Machine-learning estimates, not calculations

Within surrogate r2SCAN, vacancy-assisted diffusion of substitutional Nb on In sites in zincblende indium phosphide (F-43m, #216) (q=-1) is found to have a migration barrier of 1.77 eV. Within surrogate HSE06, a Ge-for-B substitution next to a La-for-B substitution in cubic boron nitride (F-43m, #216) (remark: shallow levels aren't counted) is found to have an E(1+/1-) - E_VBM of 5.15 eV. Within estimated HSE06, P at a substitutional site next to H in an interstitial position in cubic carbon (Fd-3m, #227) (remark: shallow levels aren't counted) is found to have an E(2+/1+) - E_VBM of 0.53 eV. An As-for-Si substitution next to Na in an interstitial position in alpha-quartz silica (P3221, #154) was studied in ML-predicted HSE06, where its binding energy Eb (As(Si)¹⁺ + Na(i)¹⁺ → (As(Si)-Na(i))²⁺, isolated defects minus complex) equals -1.27 eV.